None of the values below was calculated or measured; each is a machine-learned estimate of what the named method would yield. Some random noise has been added.

When one Sb atom in place of a host Si atom placed at the HfGa$_3$-on-Si(110) interface (remark: an idealized interface) is treated with ML-estimated r²SCAN, the interface segregation energy (referenced to the dopant inside the semiconductor, negative if the best interface site attracts it) is -1.0 eV.
For the segregation energy (negative when the best interface site is more stable than a site inside the semiconductor) of an interstitial Mo atom at the SrGe (relaxed from COD 2311053)/Si(110) interface (remark: an idealized interface), ML-estimated r²SCAN yields -1.51 eV.
Note that the ML-estimated r²SCAN solute segregation energy (energy with the dopant at its preferred interface site less that with it in the semiconductor) for an interface between HfGe and Si(111) containing N at an interstitial site (remark: an idealized interface) is about -1.81 eV.
The ML-estimated r²SCAN functional places the dopant segregation energy (positive if the dopant prefers the semiconductor interior to every interface site) for the Ru_i defect at the interface that Si(111) forms with Bi (arsenic type) (remark: an idealized interface) at -1.0 eV.
The ML-estimated r²SCAN functional places the segregation energy for Al on a host lattice site at the plane of contact between Hf$_2$Cu and Si(110) (remark: an idealized interface) at -1.15 eV.
The table lists the ML-estimated r²SCAN interfacial dopant segregation energy for Ru (hcp) on Si(110) with interstitial vanadium at the interface (remark: an idealized interface) as -2.4 eV.
Note on the Zr interstitial at the interface between RuO$_2$ and Ge(100) (remark: an idealized interface): segregation energy (best interface site versus semiconductor bulk, negative values favour pile-up) with ML-estimated r²SCAN is -7.8 eV.
Within ML-estimated r²SCAN, the segregation energy (final minus initial energy as the dopant leaves the semiconductor interior for the best interface site) for the Nb interstitial sitting between the LaGe (relaxed from COD 7222537) film and the Si(111) surface (remark: an idealized interface) comes to -1.75 eV.
Going by ML-estimated r²SCAN, the segregation energy (minimum dopant energy over interface sites minus its energy within the semiconductor) for an extra Au atom between lattice sites at the interface of Si(100) with an overlayer of LaCu$_2$ (relaxed from COD 1524225) (remark: an idealized interface) should be about -3.3 eV.
